Estimates from a network trained on simulations for materials that may not exist.

Crystal & Symmetry & Method & k-linear conduction-band spin-splitting coefficient [eV Å] \\
\hline
LaSH & Pmmn & ML-r2SCAN + spin-orbit coupling & 0.0000 \\
Ag$_2$Ba$_3$Rb$_2$Sb$_2$S$_{10}$ & C2/m & ML-r2SCAN + spin-orbit coupling & 0.0000 \\
SrCl4 & P-1 & ML-r2SCAN + spin-orbit coupling & 0.0000 \\
SnK$_2$S$_{14}$ & P2$_1$/c & ML-r2SCAN + spin-orbit coupling & 0.0000 \\
Hf10H15N9Zn & P-1 & ML-r2SCAN + spin-orbit coupling & 0.0000 \\
Ag$_2$YBiO$_2$Te$_2$ & P4mm & ML-r2SCAN + spin-orbit coupling & 0.4203 \\
Na6CrN4 & P42/nmc & ML-r2SCAN + spin-orbit coupling & 0.0000 \\
GeAs$_2$O$_6$F$_2$ & P$\bar{3}$ & ML-r2SCAN + spin-orbit coupling & 0.0000 \\
YAc$_3$K$_4$S$_8$ & C2/c & ML-r2SCAN + spin-orbit coupling & 0.0000 \\
C$_{28}$H$_{28}$Cl$_2$N$_4$O$_{10}$Ra & P$\bar{1}$ & ML-r2SCAN + spin-orbit coupling & 0.0000 \\
Li$_8$SrBa$_7$P$_8$ & P$\bar{1}$ & ML-r2SCAN + spin-orbit coupling & 0.0000 \\
BaOCNF & Pnma & ML-r2SCAN + spin-orbit coupling & 0.0000 \\
C$_{10}$H$_8$Br$_2$N$_2$Pb & C2/c & ML-r2SCAN + spin-orbit coupling & 0.0000 \\
Sr$_4$AsCl$_5$ & C2/m & ML-r2SCAN + spin-orbit coupling & 0.0000 \\
VCsBr$_2$Cl & I4/mmm & ML-r2SCAN + spin-orbit coupling & 0.0000 \\
Ta$_4$Ag$_2$O$_{11}$ & R$\bar{3}$c & ML-r2SCAN + spin-orbit coupling & 0.0000 \\
TaCdO$_3$Cl & Pnma & ML-r2SCAN + spin-orbit coupling & 0.0000 \\
ZnHg$_2$S$_3$ & Cc & ML-r2SCAN + spin-orbit coupling & 0.1218 \\
InAlTe3 & P21/c & ML-r2SCAN + spin-orbit coupling & 0.0000 \\
C11H12O5 & P1 & ML-r2SCAN + spin-orbit coupling & 0.0036 \\
Ag$_6$Pu$_3$CeSrH$_6$F$_{18}$ & Fm$\bar{3}$m & ML-r2SCAN + spin-orbit coupling & 0.0000 \\
PaBrF$_6$ & P$\bar{1}$ & ML-r2SCAN + spin-orbit coupling & 0.0000 \\
CsSeC$_2$ & P4$_2$/mmc & ML-r2SCAN + spin-orbit coupling & 0.0000 \\
Sr2MgAs2 & Cmc21 & ML-r2SCAN + spin-orbit coupling & 0.0752 \\
C16H16N2O & P-1 & ML-r2SCAN + spin-orbit coupling & 0.0000 \\
BaNa$_3$CsO$_4$ & P$\bar{1}$ & ML-r2SCAN + spin-orbit coupling & 0.0000 \\
PuP$_2$O$_6$F$_2$ & P$\bar{3}$m1 & ML-r2SCAN + spin-orbit coupling & 0.0000 \\
Li5Er2Mg2IBr2Cl12 & P4/nmm & ML-r2SCAN + spin-orbit coupling & 0.0000 \\
Ga$_3$CsCl$_8$ & Cmc2$_1$ & ML-r2SCAN + spin-orbit coupling & 0.1011 \\
CsNa2MgH5 & Immm & ML-r2SCAN + spin-orbit coupling & 0.0000 \\
VOBr$_3$ & Pnma & ML-r2SCAN + spin-orbit coupling & 0.0000 \\
Nb$_2$PbCs$_2$O$_7$ & Imm2 & ML-r2SCAN + spin-orbit coupling & 0.2249 \\